Compound & Space group & Method & Remark & Result \\
\hline
Li6O2(O2) & P-1, triclinic & ML-r²SCAN & - & formation energy -1.75 eV/atom \\
a-Ca0.6Hf0.4O1.4/GaN insulator-semiconductor interface & - & ML-r2SCAN with hybrid band edges & a learned potential made the glass; this method failed a lab check & electron barrier 1.63 eV \\